Approximate values from a learned model for known or invented materials.

* NbTe2 contact to AlP(110): ML-r²SCAN with HSE06 band edges (remark: this method failed a lab check) barrier height ΦBn 0.83 eV
* Ti3SiC2 contact to InGaP2(110): ML-r²SCAN with HSE06 band edges (remark: this method failed a lab check) barrier height ΦBn 0.66 eV
* CaSi2 contact to O-terminated diamond(110): ML-r²SCAN with HSE06 band edges (remark: this method failed a lab check) barrier height ΦBn 2.77 eV
* SrGe contact to AlGaSb2(001): ML-r²SCAN with HSE06 band edges (remark: this method failed a lab check) barrier height ΦBn 0.24 eV
* MgRh contact to GaSb(001): ML-r²SCAN with HSE06 band edges (remark: this method failed a lab check) barrier height ΦBn 0.38 eV
* PdBi2 contact to α-Ga2O3(0001): ML-r²SCAN with HSE06 band edges (remark: this method failed a lab check) barrier height ΦBn 1.52 eV
* Zr3In on AlGaAs2(110): ML-r²SCAN with HSE06 band edges (remark: this method failed a lab check) barrier height ΦBn 0.68 eV
* Gd3Si5 contact to ZnO(10-10): ML-r²SCAN with HSE06 band edges (remark: this method failed a lab check; 4f levels left out) barrier height ΦBn -0.33 eV
* Mo2B contact to Si(111): ML-r²SCAN with HSE06 band edges (remark: this method failed a lab check) barrier height ΦBn 0.50 eV
* HfRu on AlGaAs2(110): ML-r²SCAN with HSE06 band edges (remark: this method failed a lab check) barrier height ΦBn 0.76 eV
* VPd3 contact to Cd2SeTe(001): ML-r²SCAN with HSE06 band edges (remark: this method failed a lab check) barrier height ΦBn 0.13 eV
* ZrRuSi contact to InAlAs2(001): ML-r²SCAN with HSE06 band edges (remark: this method failed a lab check) barrier height ΦBn 0.55 eV
* VPd2 contact to CdZnTe2(001): ML-r²SCAN with HSE06 band edges (remark: this method failed a lab check) barrier height ΦBn 0.78 eV
* TaC on diamond(001): ML-r²SCAN with HSE06 band edges (remark: this method failed a lab check) barrier height ΦBn 4.28 eV
* Ta2Si contact to GaAs(110): ML-r²SCAN with HSE06 band edges (remark: this method failed a lab check) barrier height ΦBn 0.49 eV
* Nb3Sb contact to H-terminated diamond(111): ML-r²SCAN with HSE06 band edges (remark: this method failed a lab check) barrier height ΦBn 4.84 eV
* Tm contact to α-Ga2O3(0001): ML-r²SCAN with HSE06 band edges (remark: this method failed a lab check; 4f levels left out) barrier height ΦBn -0.01 eV
* ScCu2Ga contact to diamond(110): ML-r²SCAN with HSE06 band edges (remark: this method failed a lab check) barrier height ΦBn 4.29 eV
* AuCu3 contact to SiGe(001): ML-r²SCAN with HSE06 band edges (remark: this method failed a lab check) barrier height ΦBn 0.71 eV
* C49-TiSi2 on β-Ga2O3(010): ML-r²SCAN with HSE06 band edges (remark: this method failed a lab check) barrier height ΦBn 0.17 eV
* Zr2Pd contact to Ge(111): ML-r²SCAN with HSE06 band edges (remark: this method failed a lab check) barrier height ΦBn 0.46 eV
* ScP on diamond(111): ML-r²SCAN with HSE06 band edges (remark: this method failed a lab check) barrier height ΦBn 4.05 eV
* TaS2 contact to F-terminated diamond(001): ML-r²SCAN with HSE06 band edges (remark: this method failed a lab check) barrier height ΦBn 1.54 eV
* YIr2 contact to H-terminated diamond(001): ML-r²SCAN with HSE06 band edges (remark: this method failed a lab check) barrier height ΦBn 3.43 eV
* VNi3 on AlGaAs2(001): ML-r²SCAN with HSE06 band edges (remark: this method failed a lab check) barrier height ΦBn 0.97 eV
* TaAl3 contact to H-terminated diamond(110): ML-r²SCAN with HSE06 band edges (remark: this method failed a lab check) barrier height ΦBn 4.91 eV
* RuB2 contact to c-BN(001): ML-r²SCAN with HSE06 band edges (remark: this method failed a lab check) barrier height ΦBn 3.00 eV
* HfGe contact to O-terminated diamond(001): ML-r²SCAN with HSE06 band edges (remark: this method failed a lab check) barrier height ΦBn 3.00 eV
* RhTe contact to Si(001): ML-r²SCAN with HSE06 band edges (remark: this method failed a lab check) barrier height ΦBn 0.57 eV
* Sc5Si3 contact to SiGe(110): ML-r²SCAN with HSE06 band edges (remark: this method failed a lab check) barrier height ΦBn 0.48 eV
* TiPt8 contact to InAs(001): ML-r²SCAN with HSE06 band edges (remark: this method failed a lab check) barrier height ΦBn -0.29 eV
* PdIn on diamond(111): ML-r²SCAN with HSE06 band edges (remark: this method failed a lab check) barrier height ΦBn 4.15 eV